Formula, Symmetry, Functional, Result
CsMnInTe3, "Pm, monoclinic", ML-r²SCAN, high-frequency dielectric constant ε_∞ (r2SCAN) 5.98
Zn2SeTe, P-4m2, ML-r²SCAN, electronic contribution to the dielectric constant 7.19